Surrogate-model predictions

Calculations on interstitial Cu next to interstitial Ni in 3C-SiC with ML-estimated HSE06 yield a binding energy (positive if they attract) (Fermi level at the valence band's top) of -0.39 eV.

Calculations on Y on the Sn site beside Ta in place of one Sn atom in rutile SnO2 with ML-estimated HSE06 yield a fixed-charge binding energy for Ta_Sn(+1) + Y_Sn(-1) → Ta_Sn–Y_Sn(0) of 0.74 eV.

Calculations on lanthanum replacing a beryllium atom next to a H_i interstitial in wurtzite BeO (P63mc) with ML-predicted HSE06 yield a binding energy (positive if they attract) (La_Be(+1) + H_i(-1) → La_Be–H_i(0)) of 1.54 eV.

Calculations on the Cl_i-H_i pair in bulk hexagonal BN with ML-predicted HSE06 yield a binding energy (positive if they attract) (Cl_i(-1) + H_i(-1) → Cl_i–H_i(-2)) of -0.11 eV.

Calculations on the P_S-Te_S pair in zinc-blende ZnS with surrogate HSE06 yield a binding energy (positive if they attract) (P_S(-1) + Te_S(0) → P_S–Te_S(-1)) of 0.12 eV.

Calculations on the Li_Zr-Si_Hf pair in HfZrO4 (Pc) (an ordered alloy) with ML-predicted HSE06 yield a binding energy for Li_Zr(-1) + Si_Hf(0) → Li_Zr–Si_Hf(-1) of 1.1 eV.

Calculations on the Mg_Ga-K_i complex in zinc-blende GaAs (F-43m) with ML-estimated HSE06 yield a reaction energy gain for Mg_Ga(-1) + K_i(+1) → Mg_Ga–K_i(0) of 0.42 eV.

Calculations on a Sn atom occupying a Zn site next to Zr in place of one Zn atom in cubic ZnSe with ML-HSE06 yield a binding energy of the neutral pair of 0.37 eV.

Calculations on a nearest-neighbor pair of a Sr_Hf substitution and Al in place of one Hf atom in baddeleyite-type HfO2 with ML-predicted HSE06 yield a binding energy (positive if they attract) (Al_Hf(-1) + Sr_Hf(0) → Al_Hf–Sr_Hf(-1)) of 1.77 eV.

With surrogate HSE06, we obtain for a nearest-neighbor pair of an extra, interstitial O atom and Te substituting for O in bixbyite In2O3 (Ia-3) an energy lowering upon pairing, Te_O(0) + O_i(0) → Te_O–O_i(0) of 0.73 eV.

With estimated HSE06, we obtain for one Ni atom in place of a host Al atom adjacent to one Mn atom in place of a host Al atom in 2H-AlN a charge-neutral pair binding energy of 0.59 eV.

Calculations on C substituting for Ge beside B in place of one Si atom in SiGe, ordered as zinc blende (the real alloy is random) with surrogate HSE06 yield a binding energy evaluated at the conduction band's bottom of -0.48 eV.

With ML-estimated HSE06, we obtain for Re on the Al site next to Zr at an Al site in α-Al2O3 (R-3c) an energy gain upon Re_Al(+2) + Zr_Al(+1) → Re_Al–Zr_Al(+3) of -0.64 eV.

Calculations on S on O's site next to interstitial C in alpha-quartz GeO2 (P3121) with ML-predicted HSE06 yield a binding energy (positive if they attract) (between neutral defects) of 0.82 eV.

Calculations on substitutional cobalt on the silicon sublattice next to an extra, interstitial iron atom in diamond cubic Si with estimated HSE06 yield a binding energy (positive if they attract) (Co_Si(-1) + Fe_i(0) → Co_Si–Fe_i(-1)) of 0.57 eV.

With ML-predicted HSE06, we obtain for a nearest-neighbor pair of a Br_O substitution and As replacing a Cu atom in cuprite Cu2O a Fermi-level-dependent binding energy at the conduction band's bottom of 0.45 eV.

Calculations on substitutional niobium on the molybdenum sublattice paired with a vacancy on the molybdenum site in 2H-MoS2 (P63/mmc) with ML-predicted HSE06 yield a binding energy evaluated at mid-gap of -0.25 eV.

Calculations on a complex of F substituting for O and Nb on the Si site in hafnon, HfSiO4 with ML-HSE06 yield a complex binding energy, F_O(-1) + Nb_Si(-2) → F_O–Nb_Si(-3) of 1.11 eV.

With ML-predicted HSE06, we obtain for the nearest-neighbour configuration of substitutional Sn on the In site and the N_As substitutional defect in In0.5Ga0.5As, with In and Ga in alternate (001) planes (the real alloy is mostly random) a pair binding energy for a Fermi level at mid-gap of -0.16 eV.

Calculations on Cl replacing a F atom next to a vacant Ca site in fluorite CaF2 with ML-predicted HSE06 yield a binding energy (positive if they attract) (Fermi level at the conduction band's bottom) of 0.99 eV.

With ML-HSE06, we obtain for a complex of a F_O substitution and a K_i interstitial in quartz (SiO2) (P3221) a reaction energy gain for F_O(-1) + K_i(-1) → F_O–K_i(-2) of 0 eV.

With ML-HSE06, we obtain for the nearest-neighbour pair of C on the N sublattice and Fe at an interstitial site in α-GaN a binding energy of the +3 complex of 1.81 eV.

With estimated HSE06, we obtain for W on the Ga site beside F substituting for Sb in cubic GaSb a binding energy when E_F lies at mid-gap of 0.77 eV.

Calculations on a vacancy of Al next to interstitial F in zinc-blende AlAs (F-43m) with estimated HSE06 yield a Fermi-level-dependent binding energy at the valence band's top of 1.26 eV.

Calculations on substitutional C on the N site adjacent to one Br atom in place of a host N atom in β-Si3N4 with surrogate HSE06 yield a binding energy (positive if they attract) (Br_N(-2) + C_N(-1) → Br_N–C_N(-3)) of -0.61 eV.

With ML-HSE06, we obtain for calcium replacing a lanthanum atom paired with an extra, interstitial oxygen atom in hexagonal La2O3 a binding energy associated with Ca_La(-1) + O_i(-2) → Ca_La–O_i(-3) of 0.11 eV.

Calculations on Hf substituting for Ti and the Se_O substitutional defect on neighbouring sites in rutile TiO2 (P42/mnm) with estimated HSE06 yield a binding energy (positive if they attract) (Hf_Ti(0) + Se_O(+4) + h⁺ → Hf_Ti–Se_O(+5)) of 0.05 eV.

Calculations on a Mn_Y substitution paired with an iron interstitial in cubic Y2O3 (Ia-3) with surrogate HSE06 yield a binding energy for all-neutral constituents of 2.48 eV.

Calculations on Zn on Ga's site next to a vacancy of Zn in InGaZnO4 (P2/m) (an ordered alloy) with ML-predicted HSE06 yield a binding energy (positive if they attract) (Zn_Ga(-1) + v_Zn(-2) → Zn_Ga–v_Zn(-3)) of -0.69 eV.

Calculations on Fe on Ga's site next to Mo on Ga's site in monoclinic Ga2O3 with estimated HSE06 yield a binding energy with pair and constituents neutral of 0.1 eV.

With ML-estimated HSE06, we obtain for Ag on the C site paired with substitutional B on the C sublattice in diamond a binding energy (positive if they attract) (between neutral defects) of 3.36 eV.

Calculations on the B_Mg-N_i complex in rock-salt MgO with ML-estimated HSE06 yield a binding energy of the -1 complex of 2.37 eV.